Values estimated by a neural network for real and hypothetical materials (not simulated directly):

crystal; space group; theory; plasmonic quality −ε1/ε2 at 633 nm
Au1 In1 Pd6 Te1; I4mm; ML-DFT (r2SCAN); 0.45